Source of all values: a machine-learned model estimating the named method's output, not calculations or measurements. Some random noise has been added.

Turning to a v_Ce-Mo_Ce pair in fluorite cerium dioxide, the ML-estimated HSE06 binding energy (neutral pair from neutral constituents, isolated defects minus complex) amounts to 0.5 eV.
The table lists the ML-estimated r²SCAN relaxed work of separation (cost per unit area of detaching the film, with the impurity on the more favourable face) for the CuAu(101)/MoO2(-101) interface after the addition of 8.3e14 Al atoms per square centimetre (remark: not checked against measurements) as about 1.7 J/m².
We report the ML-estimated HSE06 binding energy (positive if they attract) (between neutral defects) for the Zr_Hf–Scᵢ pair in hafnon (HfSiO₄) as about 1.00 eV.
Checked the ML-estimated r²SCAN interfacial segregation energy (energy at the preferred interface site, taking the semiconductor interior as zero) for Ga occupying one Si site where Lu meets Si(001) (remark: an idealized interface) and got about -1.3 eV.
Within the ML-estimated HSE06 approximation, the trapping energy (energy released when the neutral cluster binds one more neutral interstitial) for a dopant-vacancy complex of composition In4V in diamond-cubic Ge (Fd-3m) after capturing the Ti_i defect takes the value about 1.4 eV.
The ML-estimated HSE06 number for the trapping energy (energy released when the neutral cluster binds one more neutral interstitial) of a single Cu interstitial attached to a single Zn2V defect in silicon-I is 2.2 eV.
[ML-estimated r²SCAN] The interface segregation energy for Ni at an interstitial site sitting between the Cd film and the Ge(001) surface (remark: an idealized interface) is about -1.23 eV.
According to ML-estimated HSE06, the neutral-pair binding energy (positive when the pair is more stable than its separate neutral parts) for the Al adatom and Br at a site normally held by Se on neighbouring sites in ML WSe2 equals about 1.31 eV.
The short answer is that the ML-estimated HSE06 complex binding energy (neutral pair from neutral constituents, positive means attraction) for a substitutional Zn atom paired with Zn in an interstitial position in diamond-cubic germanium (Fd3̄m) is about 1.5 eV.
System: the C_i defect at the interface of Si(110) with an overlayer of Lu (remark: an idealized interface); functional: ML-estimated r²SCAN; segregation energy: -3.33 eV.
This section concerns substitutional N on the Si site in the interfacial region of Pd/Si(111) (remark: an idealized interface), whose interface segregation energy (referenced to the dopant inside the semiconductor, negative if the best interface site attracts it) in ML-estimated r²SCAN is -2.21 eV.
